Estimates for ideal, clean interfaces

{"formula": "P4/nmm TaMoN(001) on Cmcm LaRh(010)", "xc": "estimated r2SCAN+rVV10", "interface separation energy [J/m^2]": 1.41}
{"formula": "I4/mcm dihafnium silicide (101) on Im-3m tungsten(100)", "xc": "estimated r2SCAN+rVV10", "interface separation energy [J/m^2]": 5.31}
{"formula": "P6/mmm ThNi2(0001) on Cmcm zirconium monosilicide (001)", "xc": "estimated r2SCAN+rVV10", "interface separation energy [J/m^2]": 4.14}
{"formula": "Im-3m tungsten(111) on R-3m RbErS2(0001)", "xc": "estimated r2SCAN+rVV10", "remark": "this method failed a lab check: work of separation", "interface separation energy [J/m^2]": 0.4}
{"formula": "P213 cobalt monosilicide (100) on Pm-3m Ca3SnO(100)", "xc": "estimated r2SCAN+rVV10", "remark": "this method failed a lab check: work of separation", "interface separation energy [J/m^2]": 1.34}
{"formula": "P63/mcm Zr5Si3(10-10) on I4/mmm NbPd3(001)", "xc": "estimated r2SCAN+rVV10", "interface separation energy [J/m^2]": 4.68}
{"formula": "P-3m1 discandium carbide (0001) on Fm-3m gold(111)", "xc": "estimated r2SCAN+rVV10", "interface separation energy [J/m^2]": 3.43}
{"formula": "I4/mmm Gd2BiO2(001) on Pm-3m HoTl(111)", "xc": "estimated r2SCAN+rVV10", "interface separation energy [J/m^2]": 2.31}
{"formula": "Pm-3m BaMoO3(110) on Pnma LaScO3(100)", "xc": "estimated r2SCAN+rVV10", "remark": "this method failed a lab check: work of separation", "interface separation energy [J/m^2]": 2.86}
{"formula": "Pbcn divanadium carbide (010) on Fm-3m silver(111)", "xc": "estimated r2SCAN+rVV10", "interface separation energy [J/m^2]": 2.54}
{"formula": "P-3m1 hafnium ditelluride (0001) on R-3m NaHoS2(10-11)", "xc": "estimated r2SCAN+rVV10", "remark": "this method failed a lab check: work of separation", "interface separation energy [J/m^2]": 0.24}
{"formula": "R-3m PdCoO2(0001) on P212121 germanium difluoride (101)", "xc": "estimated r2SCAN+rVV10", "remark": "this method failed a lab check: work of separation", "interface separation energy [J/m^2]": 1.92}
{"formula": "P6422 tantalum disilicide (0001) on Pm-3m cesium bromide (110)", "xc": "estimated r2SCAN+rVV10", "remark": "this method failed a lab check: work of separation", "interface separation energy [J/m^2]": 0.64}
{"formula": "R-3m cuprous chromite (1-102) on Fm-3m potassium oxide (110)", "xc": "estimated r2SCAN+rVV10", "interface separation energy [J/m^2]": 1.04}
{"formula": "P63/mmc rhenium(0001) on P3221 silica(10-11)", "xc": "estimated r2SCAN+rVV10", "remark": "this method failed a lab check: work of separation", "interface separation energy [J/m^2]": 2.52}
{"formula": "Pm-3n Nb3Au(100) on P42/n Nb3Si(100)", "xc": "estimated r2SCAN+rVV10", "interface separation energy [J/m^2]": 4.8}
{"formula": "P63/m Nb3Se4(10-10) on I4/mmm TaNi2(112)", "xc": "estimated r2SCAN+rVV10", "interface separation energy [J/m^2]": 2.12}
{"formula": "P6/mmm aluminum diboride (0001) on 4H silicon carbide (10-10)", "xc": "estimated r2SCAN+rVV10", "remark": "this method failed a lab check: work of separation", "interface separation energy [J/m^2]": 3.1}
{"formula": "I4/mmm indium(101) on R3m Ga3PO7(11-20)", "xc": "estimated r2SCAN+rVV10", "remark": "this method failed a lab check: work of separation", "interface separation energy [J/m^2]": 1.58}
{"formula": "F-43m CuCl(110) on P-4m2 Ga2AsP(112) [zincblende (110)]", "xc": "estimated r2SCAN+rVV10", "interface separation energy [J/m^2]": 1.06}
{"formula": "Im-3m Mo(111) on Pm-3m K3OI(100)", "xc": "estimated r2SCAN+rVV10", "remark": "this method failed a lab check: work of separation", "interface separation energy [J/m^2]": 1.8}
{"formula": "zirconium(0001)/ditantalum silicide (112)", "xc": "estimated r2SCAN+rVV10", "remark": "this method has passed no lab check, and failed one on pairs that react", "work of interfacial separation per unit area [J/m^2]": 4.24}
{"formula": "F-43m BeTe(110) on I4/mmm Bi2O2Se(112)", "xc": "estimated r2SCAN+rVV10", "interface separation energy [J/m^2]": 0.56}
{"formula": "P-6m2 tungsten mononitride (10-10) on P63/mmc thallium(10-10)", "xc": "estimated r2SCAN+rVV10", "interface separation energy [J/m^2]": 0.91}
{"formula": "Fm-3m yttrium antimonide (100) on Pm-3m CuAu3(100)", "xc": "estimated r2SCAN+rVV10", "interface separation energy [J/m^2]": 1.93}
{"formula": "Fd-3m HfMo2(110) on R-3m RbHoO2(10-14)", "xc": "estimated r2SCAN+rVV10", "remark": "this method failed a lab check: work of separation", "interface separation energy [J/m^2]": 1.72}
{"formula": "P6/mmm aluminum diboride (0001) on P-3m1 SrZn2P2(0001)", "xc": "estimated r2SCAN+rVV10", "remark": "this method failed a lab check: work of separation", "interface separation energy [J/m^2]": 1.06}
{"formula": "Fm-3m scandium monosulfide (100) on P6/mmm magnesium diboride (0001)", "xc": "estimated r2SCAN+rVV10", "interface separation energy [J/m^2]": 3.09}
{"formula": "P-6m2 NbN(10-10) on Pmmn RuB2(001)", "xc": "estimated r2SCAN+rVV10", "interface separation energy [J/m^2]": 2.71}
{"formula": "Pnma dinickel germanide (101) on P3121 aluminum phosphate (0001)", "xc": "estimated r2SCAN+rVV10", "remark": "this method failed a lab check: work of separation", "interface separation energy [J/m^2]": 1.22}
{"formula": "Fm-3m gold(110) on F-43m gallium arsenide (111)A", "xc": "estimated r2SCAN+rVV10", "remark": "this method failed a lab check: work of separation", "interface separation energy [J/m^2]": 1.86}
{"formula": "Fm-3m mercury polonide (110) on Pm-3m cesium bromide (110)", "xc": "estimated r2SCAN+rVV10", "remark": "this method failed a lab check: work of separation", "interface separation energy [J/m^2]": 0.41}